Approximate values: calculated results with some random noise added.

In this work, the migration barrier (in all three dimensions) for F migration by the vacancy mechanism in SnO2 (P42/mnm, rutile, on O's site, paired with a vacancy of O, charge +3) (remark: The guest and the vacancy have formal charges of one sign, so they may repel, and be kept together only by the definition) at the approximate r2SCAN level is about 1.18 eV.
Result for migration of the Zr interstitial in θ-Al2O3 (charge state +2), approximate r2SCAN level, migration barrier (along [0 0 1]): 1.5 eV.
For Mo migration by the interstitial mechanism in ZrO2 (P21/c, monoclinic, charge +2, unpaired electrons: 2) (remark: In HSE06 the form with 0 unpaired electrons is 0.13 eV lower, and its own barrier is 3.35 eV), we find the approximate r2SCAN migration barrier (along [1 0 1]) to be 2.28 eV.
In the case of migration of the Sb interstitial in 3C-SiC (charge state +3) (remark: r2SCAN's barrier changed by -0.59 eV from the smaller supercell to the larger, so it may not be converged in the cell's size; In r2SCAN a form with the displaced host atom further from the guest, or the host further rearranged, lies up to 0.5 eV below the lowest compact form), the migration barrier (in all three dimensions) from approximate HSE06 is about 3.48 eV.
The approximate r2SCAN result for the migration barrier (in all three dimensions) of Zr migration by the interstitial mechanism in Y3Al5O12 (Ia-3d, garnet, charge +2) (remark: At the highest saddle the closed shell isn't the lowest electronic state; If the spin changes on the way, to 2 unpaired electrons, the barrier in r2SCAN could be as low as 1.94 eV; If the spin changes on the way, to 2 unpaired electrons, the barrier in HSE06 could be as low as 2.12 eV) is about 2.2 eV.
Modelling migration of the Ag interstitial in corundum Al2O3 (charge state +2, unpaired electrons: 1) with approximate HSE06, one finds that the migration barrier (in all three dimensions) is 2.0 eV.
As for migration of the Ge interstitial in rhombohedral AlLaO3 (charge state 0) (remark: r2SCAN's barrier changed by -0.39 eV from the smaller supercell to the larger, so it may not be converged in the cell's size), the migration barrier (in all three dimensions) with approximate HSE06 comes out at 1.93 eV.
The approximate r2SCAN functional places the migration barrier (in all three dimensions) for migration of the Zr interstitial in diamond-cubic Si (charge state 0, unpaired electrons: 2) (remark: At the lowest form or the saddle a carrier is only weakly bound, and spreads over much of the supercell) at about 2.40 eV.
